Calculated results with some random noise added

Within approximate HSE, a magnesium–aluminum defect pair (Mg_B–Al_B) in h-BN (remark: Al_B–Mg_B(0) has rearranged away from the named sites) is found to have a binding energy Eb (positive means attraction) for neutral pair from neutral constituents of 0.52 eV. Within approximate HSE, a fluorine–calcium defect pair (F_O–Ca_Ga) in β-Ga2O3 (space group C2/m) is found to have a (0/+) thermodynamic transition level above the valence band edge of 0.71 eV. Within approximate HSE, Ga on Zr's site next to N on O's site in monoclinic ZrO2 (space group P21/c) is found to have a (2-/2+) thermodynamic transition level above the valence band edge of 2.73 eV. A fluorine–carbon defect pair (F_i–C_Ga) in wurtzite GaN (space group P63mc) was studied in approximate HSE (remark: C_Ga–F_i can rearrange into a lower defect), where its (0/+) thermodynamic transition level above the valence band edge equals 0.7 eV.